* R-3m SrCN$_{2}$(01-12) on R-3m Bi$_{2}$Te$_{2}$S(0001): ML-r2SCAN+rVV10 with HSE06 band edges VBO (film relative to the substrate) 0.0 eV
* KTmS$_{2}$ in No. 166, V$_{K}$: ML-r2SCAN+rVV10 with HSE06 band edges (remark: further charges may be stable; 4f levels left out) E(1+/0) - E$_{VBM}$ 0.2 eV
* HgCdP$_{4}$ in No. 7, P$_{Cd}$: ML-HSE06 hybrid DFT (remark: further charges may be stable) E(1+/0) - E$_{VBM}$ 1.0 eV
* Pnma NaMgF$_{3}$(010)/R-3m RbDyO$_{2}$(10-14) interface: ML-r2SCAN+rVV10 (remark: this method failed a lab check) W$_{sep}$ 1.1 J/m²
* a-SiO$_{2}$/a-HfO$_{2}$ interface with Nb–Y oxide interlayer (cation ratio 50:50): ML-r2SCAN meta-GGA (remark: a learned potential made the glass; this method failed a lab check; the HfO2 is largely crystalline) ΔV$_{T}$ -0.20 V
* monolayer WSSe (S side down) on Ru(10-10): ML-r2SCAN+rVV10 with HSE06 band edges (remark: this method failed a lab check) Schottky barrier to the conduction band 0.7 eV
* ZnIn$_{2}$Te$_{2}$S$_{2}$ in No. 5, calculated at 300 K: ML-r2SCAN+rVV10 lattice thermal conductivity without isotope scattering 5 W/(m K)
* PbHf0.25Sn0.75O3/Ca0.5Pb0.5SnO3 on KTaO3(001): an ML model of a dielectric-dependent hybrid + SOC (remark: this method failed a lab check) CBO (second layer relative to the first layer) 0.3 eV
* Cu$_{4}$SnB in No. 63: ML-r2SCAN meta-GGA formation energy 0.1 eV atom⁻¹
* BiSbTe$_{3}$ in No. 160, V$_{Te}^{0}$, Te-rich: ML-r2SCAN+rVV10 ΔE$_{f}$ 1.6 eV
* Gd$_{6}$MoO$_{12}$ in No. 148: ML-PBEsol+U static relative permittivity 31
* P2/c ScTaO$_{4}$(110) on I-42d AgAlS$_{2}$(110): ML-r2SCAN+rVV10 with HSE06 band edges VBO (film relative to the substrate) -2.5 eV